# Approximate values from a learned model for known or invented materials (not simulated directly)

TaTi8CN9 (Ibca) by ML-r²SCAN → ΔHf -1.7 eV per atom
ordered Na0.5Li1.5La3As (P-31m) by ML-r²SCAN → ΔHf -0.5 eV per atom
BiGa3Br6Cl4 (C2) by ML-r2SCAN+rVV10 → ΔHf -1.0 eV per atom
YLiGeO4 (Pnma) by ML-r²SCAN → ΔHf -2.7 eV per atom
Ni3CuO4 (I4/mmm) by ML-r2SCAN+U → ΔHf -1.1 eV per atom
AsPO4 (Cmcm) by ML-r2SCAN+U → ΔHf -1.9 eV per atom
Ga2Lu2La3As3O5 (P-3m1) by ML-r2SCANh → ΔHf -2.7 eV per atom
Al2Co4Sr3 (C2/m) by ML-r²SCAN → ΔHf 0.0 eV per atom
Ruddlesden–Popper Ti3La2K2O10 by ML-r2SCAN+U+rVV10 → ΔHf -3.4 eV per atom
ordered Sn0.5Ge0.5Ir2O7 (P4/nmm) by ML-r2SCAN+rVV10 → ΔHf -1.1 eV per atom
ScLaTe3 (Pnma) by ML-r²SCAN → ΔHf -1.7 eV per atom
LuNbO3 (P-1) by ML-r²SCAN → ΔHf -3.2 eV per atom